Approximate values from a learned model for materials that may not exist:

With an ML model of the study of a defect (r2SCAN, against HSE06's band edges), we obtain for an interstitial Li atom in Na₃AgMo₂O₈ [R3̄m, No. 166] (remark: further charges may be stable) a mid-gap defect formation energy in the most favourable chemical-potential limit of 1.38 eV.